Surrogate-model predictions

Within estimated r2SCAN+rVV10, Ti$_{5}$Si$_{3}$(10-10) on top of Ta$_{6}$S(10-1) is found to have a work of separation (WoS) of 4.3 J/m².
Within estimated r2SCAN+rVV10, Sc$_{5}$Ge$_{3}$(10-10) on top of Pt$_{2}$Si$_{3}$(10-10) is found to have a work of separation (WoS) of 3.1 J/m².
Within estimated r2SCAN+rVV10, TbMg(100) on top of ZrSe$_{3}$(001) (remark: this method failed a lab check: work of separation) is found to have a work of separation (WoS) of 2.9 J/m².
Within estimated r2SCAN+rVV10, Im-3m Nb(110) on P63/mmc Ti3SiC2(0001) is found to have a work of separation (WoS) of 4.8 J/m².
Within estimated r2SCAN+rVV10, LiPb(11-20) on top of tetragonal MoO$_{2}$(101) is found to have a work of separation (WoS) of 1.9 J/m².
Ia-3 Lu2O3(100) on Aea2 Si2CN4(100) was studied in estimated r2SCAN+rVV10, where its work of separation (WoS) equals 1.8 J/m².
Fm-3m Ir(111) on Im-3m Mo(110) was studied in estimated r2SCAN+rVV10, where its work of separation (WoS) equals 6.1 J/m².
TiAl(110) on top of CoAl(110) was studied in estimated r2SCAN+rVV10, where its work of separation (WoS) equals 3.6 J/m².
Within estimated r2SCAN+rVV10, Pb$_{2}$OClF(010) on top of MgO(100) is found to have a work of separation (WoS) of 0.3 J/m².
Pnma Ca3SiO(001) on Fm-3m Tl2PtCl6(110) was studied in estimated r2SCAN+rVV10, where its work of separation (WoS) equals 1.7 J/m².
Within estimated r2SCAN+rVV10, Pd$_{5}$B$_{2}$(201) on top of K$_{3}$As(10-11) (remark: this method failed a lab check: work of separation) is found to have a work of separation (WoS) of 1.4 J/m².
Cu$_{3}$Sn(001) on top of V(100) was studied in estimated r2SCAN+rVV10, where its work of separation (WoS) equals 3.2 J/m².
LaRu$_{2}$(110) on top of HfW$_{2}$(110) was studied in estimated r2SCAN+rVV10, where its work of separation (WoS) equals 5.6 J/m².
Within estimated r2SCAN+rVV10, SrHg(111) on top of Bi$_{2}$Se$_{3}$(0001) (remark: this method failed a lab check: work of separation) is found to have a work of separation (WoS) of 1.4 J/m².
the interface between Zn(0001) and B-terminated ReB$_{2}$(0001) was studied in estimated r2SCAN+rVV10 (remark: this method has passed no lab check, and failed one on pairs that react), where its interfacial cleavage energy equals 1.2 J/m².
Within estimated r2SCAN+rVV10, LaGa$_{2}$(10-11) on top of LaYO$_{3}$(110) (remark: this method failed a lab check: work of separation) is found to have a work of separation (WoS) of 1.2 J/m².